Cr(110) on Si3N4(0001) (α-silicon nitride structure) by ML-r2SCAN+rVV10 (remark: this method failed a lab check) -> W$_{sep}$ 3.05 J m-2
glassy Y$_2$O$_3$–SiO$_2$–Al$_2$O$_3$ (38 mol% Y$_2$O$_3$, 54 mol% SiO$_2$, 8 mol% Al$_2$O$_3$) by ML-HSE06 (remark: a learned potential made the glass) -> estimated band gap including tail states 5.58 eV
LaMoO4 (Cmcm) by ML-r2SCAN+U and HSE06 -> electronic dielectric constant 4.28
TaAl4B13S (P-3m1) by ML-r2SCAN -> bulk modulus K 169 GPa